Formula; Space group; System; Method; Surface formation energy [J/m^2]
O6 Rb1 S1 V1; #19; (100) slab; ML-r2SCAN+rVV10; 0.33
La1 Se3; #63; (010) slab; ML-r2SCAN+D4; 0.14
Ag2 In3 Ir1; #194; (213̄0) slab; ML-r2SCAN; 0.89
Al1 C1 Hf1 Ta1; #186; (101̄0) slab; ML-r2SCAN; 2.11
Bi4 Cs4 In1 Ni1; #11; (110) slab; ML-r2SCAN; 0.16
CdGaO2; R-3m; (01-12) surface; ML-r2SCAN; 0.69
Ba7 C1 Mo8; #74; (100) slab; ML-r2SCAN; 0.32
Ga1 In2 Nb1; #63; (041) slab; ML-r2SCAN; 0.99
As8 Sn1; #139; (100) slab; ML-r2SCAN; 0.22
Ag3 Al8 Cr1 Cu4 Te16; #82; (114) slab; ML-r2SCAN; 0.39
C1 Mg1 N2; #166; (112̄6) slab; ML-r2SCAN+rVV10; 0.87
As2 Mg1 Sn1; #112; (211) slab; ML-r2SCAN+rVV10; 0.83
Sc5 Sn2; #15; (110) slab; ML-r2SCAN; 1.24
N1 Sn1 Y3; #194; (112̄0) slab; ML-r2SCAN; 1.07
Ru5Ge3; Pbam; (110) surface; ML-r2SCAN; 1.84
Al6 Ca5 Cu1; #164; (0001) slab; ML-r2SCAN+rVV10; 0.73